{"formula": "NbVGeC", "sg": "P63mc", "xc": "ML-r2SCAN", "rigidity modulus [GPa]": 102}